According to ML-DFT (r2SCAN), the (221) face of NaAuHfO3 in C2 has a specific surface energy of 0.92 J/m². At the ML-DFT (r2SCAN) level, a film of HfRu on AlGaSb2(001) shows an energy per unit interface area of 0.92 J/m². According to ML-r2SCAN+rVV10, a-(Sc2O3)0.351(ZrO2)0.405(TiO2)0.243 (remark: a learned potential made the glass) has a per-atom formation energy of -3.67 eV per atom. According to ML-hybrid DFT (HSE06), chromium replacing calcium (Cr_Ca) in Sr2Ca4GePt2O12 in P4/mmm (remark: further charges may be stable) has an acceptor ionization energy (0/−1) of 2.20 eV. At the ML-DFT (r2SCAN) level, a dilute Sr solute in Y in P63/mmc shows a solution energy referenced to the solute's elemental chemical potential of 0.78 eV. At the ML-r2SCAN+rVV10 level, ZnGaCN3 in Cc shows an electron effective mass of 0.46 m_0. At the ML-DFT (r2SCAN) level, Ir2Si on O-terminated diamond(110) shows an energy per unit interface area of 0.18 J/m². At the ML-DFT (PBEsol) level, the (211) face of Y3BiO4F4 in P4/nmm shows a specific surface energy of 0.79 J/m². According to ML-hybrid DFT (HSE06), the (01-12) face of YBO3 in R32 (from the bulk band edges) has an E_vac − E_VBM of 7.65 eV. At the ML-r2SCAN with HSE06 band edges level, a film of ScPt on Ga2AsSb(001) (remark: this method failed a lab check) shows a Schottky barrier Φ_n of -0.08 eV. According to ML-DFT (r2SCAN), LaInAl2 in Ama2 has a plasma frequency of 3.50 eV. According to ML-HSE06 with spin–orbit coupling, the junction between InxGa1−xAs (x = 0.1875) and CdSe on Ge(110) (remark: this method failed a lab check) has a valence band offset (In0.1875Ga0.8125As relative to CdSe) of 0.62 eV.